Estimates for ideal, clean interfaces

tetragonal TaNi₂(112)/tetragonal In(110) was studied in ML-r²SCAN+rVV10, where its work of separation equals 2.9 J/m².

P63/mmc Ta2GaC(0001) on P2/c YTaO4(010) was studied in ML-r²SCAN+rVV10 (remark: this method failed a lab check: work of separation), where its work of separation equals 1.6 J/m².

Within ML-r²SCAN+rVV10, tetragonal MoSi₂(001)/cubic SiC₂N₄(100) (remark: this method failed a lab check: work of separation) is found to have a work of separation of 1.3 J/m².

orthorhombic NiB(110)/cubic Ra(110) was studied in ML-r²SCAN+rVV10, where its work of separation equals 2.1 J/m².

Pm-3m NbRh3(110) on R-3m Bi2Te3(0001) was studied in ML-r²SCAN+rVV10 (remark: this method failed a lab check: work of separation), where its work of separation equals 2.2 J/m².

P6422 TaSi2(10-10) on P-62m Pd2Si(10-10) was studied in ML-r²SCAN+rVV10, where its work of separation equals 3.5 J/m².

Within ML-r²SCAN+rVV10, monoclinic CoGe(100)/hexagonal Hf(10-10) is found to have a work of separation of 4.6 J/m².

P4/mmm CuAu(110) on P4/nmm PrOI(001) was studied in ML-r²SCAN+rVV10 (remark: this method failed a lab check: work of separation), where its work of separation equals 0.4 J/m².

Within ML-r²SCAN+rVV10, cubic LuRh₂(100)/trigonal HfTe₂(0001) is found to have a work of separation of 1.4 J/m².

tetragonal TiGa₃(001)/rhombohedral GeTe(11-20) was studied in ML-r²SCAN+rVV10 (remark: this method failed a lab check: work of separation), where its work of separation equals 1.3 J/m².

hexagonal YSF(0001)/rhombohedral TlErS₂(0001) was studied in ML-r²SCAN+rVV10, where its work of separation equals 0.4 J/m².

the WSi₂(001)/Fe(110) interface was studied in ML-r²SCAN+rVV10 (remark: this method has passed no lab check, and failed one on pairs that react), where its work of separation equals 4.3 J/m².

the NiGe(210)/V(110) interface was studied in ML-r²SCAN+rVV10 (remark: this method has passed no lab check, and failed one on pairs that react), where its work of separation equals 3.8 J/m².

hexagonal Hf₅Al₃N(10-11)/tetragonal MnGa(001) was studied in ML-r²SCAN+rVV10, where its work of separation equals 3.4 J/m².

tetragonal SnF₄(001)/cubic SrO(100) was studied in ML-r²SCAN+rVV10, where its work of separation equals 0.4 J/m².

Within ML-r²SCAN+rVV10, cubic LaH₂(111)/hexagonal Ti₃Al(0001) is found to have a work of separation of 2.2 J/m².